Rough figures, taken from calculations and perturbed at random

{"compound": "ferroelectric orthorhombic hafnia", "system": "C_O-H_i pair", "method": "approximate DFT-HSE06", "binding energy Eb ((C_O-H_i)^{-3} formed from C_O^{-2} + H_i^{-1}, energy released on pairing) [eV]": 0.12}